Cu2AgSnP7 (P21/m, #11)
functional: ML-r²SCAN shifted to the HSE06 gap
index of refraction for c-polarized light (589 nm): 4.68

Cs2K4Ta3AlAs8 (P2/c, #13)
functional: ML-r²SCAN+rVV10 shifted to the HSE06 gap
index of refraction for c-polarized light (589 nm): 3.35

Sr2BN2Cl (R-3m, #166)
functional: ML-r²SCAN shifted to the HSE06 gap
index of refraction for c-polarized light (589 nm): 1.92

Mg2Hf2OHF13 (P1, #1)
functional: ML-r²SCAN+rVV10 shifted to the HSE06 gap
index of refraction for c-polarized light (589 nm): 1.46

CaGa2As2O7 (R32)
functional: ML-r²SCAN shifted to the HSE06 gap
index of refraction for c-polarized light (589 nm): 1.75

RaCd(CO3)2 (R-3, #148)
functional: ML-r²SCAN shifted to the HSE06 gap
index of refraction for c-polarized light (589 nm): 1.58

ordered Cd0.5Zn0.5SnAs2 (I-4, #82)
functional: ML-r²SCAN shifted to the HSE06 gap
index of refraction for c-polarized light (589 nm): 4.22

Li2AlSn2RhF12 (P-31c)
functional: ML-r²SCAN shifted to the HSE06 gap
index of refraction for c-polarized light (589 nm): 1.66

BiInO3 (bismuth indate) (C2/c, #15)
functional: ML-r²SCAN shifted to the HSE06 gap
index of refraction for c-polarized light (589 nm): 2.30

SmZrSbO6 (P312, #149)
functional: ML-r²SCAN+U shifted to the HSE06 gap
index of refraction for c-polarized light (589 nm): 1.92

Gd8I3F21 (Pnma, #62)
functional: ML-r²SCAN shifted to the HSE06 gap
index of refraction for c-polarized light (589 nm): 1.78

LiNbO3 (lithium metaniobate) (R3m, #160)
functional: ML-r²SCAN shifted to the HSE06 gap
index of refraction for c-polarized light (589 nm): 2.15

CaPaO2N (I4/mcm)
functional: ML-r²SCAN shifted to the HSE06 gap
index of refraction for c-polarized light (589 nm): 2.37

MnAuThTe3 (Cmcm, #63)
functional: ML-r²SCAN+rVV10 shifted to the HSE06 gap
index of refraction for c-polarized light (589 nm): 4.34

Rb4H2S (I-42d, #122)
functional: ML-r²SCAN+rVV10 shifted to the HSE06 gap
index of refraction for c-polarized light (589 nm): 1.79

In2SNp2O7 (I4/mmm)
functional: ML-r²SCAN shifted to the HSE06 gap
index of refraction for c-polarized light (589 nm): 2.24